Task: estimate the ML model of the study of adsorption in HSE06 (starting from r2SCAN's structures) result for the (010) surface of TlFeO(CO3) (P21/c).
Answer: adsorption energy E_ads of O at the HSE06 level 3.45 eV

Q: What does ML-RPBE give for an Y5AgZnBi(110) slab (Fmmm, No. 69)?
A: The adsorption energy of CH3 calculated with the RPBE functional is 0.00 eV.

Q: What does an ML model of the study of adsorption in HSE06+D4 (starting from r2SCAN's structures) give for a NiSb(010) slab (Pbca, No. 61)?
A: The E_ads(H) from HSE06+D4 is -0.41 eV.

Q: What does ML-RPBE give for a Dy4O5Se(10-10) slab (P-3m1, No. 164)?
A: The adsorption energy of CO calculated with the RPBE functional is -0.49 eV.

Q: What does ML-RPBE give for a Mg3Ga12As14(10-10) slab (P3m1, No. 156)?
A: The adsorption energy of CO calculated with the RPBE functional is -0.35 eV.

Q: What does ML-RPBE give for a Ta2Ti2NiIrAu(10-11) slab (R-3m, No. 166)?
A: The carbon adsorption energy calculated with the RPBE functional is 1.26 eV.

Q: What does ML-RPBE give for a BaReSbO7(10-11) slab (R-3, No. 148)?
A: The hydrogen adsorption energy calculated with the RPBE functional is -0.12 eV.

Task: estimate the ML-r2SCAN meta-GGA result for the (101) surface of BaRhGa6 (P4/mmm).
Answer: fluorine adsorption energy calculated with the r²SCAN functional -1.86 eV

Q: What does ML-RPBE give for an YTi2(01-11) slab (P-3m1, No. 164)?
A: The hydrogen adsorption energy calculated with the RPBE functional is -0.98 eV.

Task: estimate the ML model of the study of adsorption in HSE06 (starting from r2SCAN's structures) result for a CaPd2Pb4(001) slab (Pnma, No. 62).
Answer: adsorption energy E_ads of H at the HSE06 level 0.20 eV

Q: What does ML-RPBE give for an ordered Mg0.5Hg0.5Se0.5S0.5(11-20) slab (R3m, No. 160)?
A: The adsorption energy of OH calculated with the RPBE functional is 0.57 eV.

Q: What does ML-BEEF-vdW, on RPBE's structures give for the (001) surface of Ca2CuAg (P21/m)?
A: The adsorption energy ΔE_ads of CO calculated with the BEEF-vdW functional is -0.76 eV.

Task: estimate the ML-BEEF-vdW, on RPBE's structures result for a TiCdAl2(110) slab (P4/mmm, No. 123).
Answer: E_ads(H) from BEEF-vdW -0.35 eV

Task: estimate the ML-r2SCAN meta-GGA result for a Sc3ZnGa2(010) slab (Cmcm, No. 63).
Answer: sulfur adsorption energy calculated with the r²SCAN functional -2.88 eV

Task: estimate the ML model of the study of adsorption in HSE06 (starting from r2SCAN's structures) result for a BaCo2P2(111) slab (I4/mmm, No. 139).
Answer: adsorption energy E_ads of CO calculated with the HSE06 hybrid functional -1.31 eV

Task: estimate the ML model of the study of adsorption in HSE06 (starting from r2SCAN's structures) result for a DyZr3N2(001) slab (P21/c, No. 14).
Answer: adsorption energy E_ads of N at the HSE06 level -2.36 eV